compound  space group  theory  valence spin splitting coefficient α [eV Å]
Al2BaTe4  Cccm, #66  ML-r²SCAN + SOC  0.000